Surrogate-model predictions

P-6m2 WC(10-11) on P63/mmc C(0001) was studied in ML-predicted r2SCAN+rVV10, where its work of separation W_sep equals 1.2 J/m².
F-43m HoAuSn(110) on F-43m VFeSb(110) was studied in ML-predicted r2SCAN+rVV10, where its work of separation W_sep equals 2.51 J/m².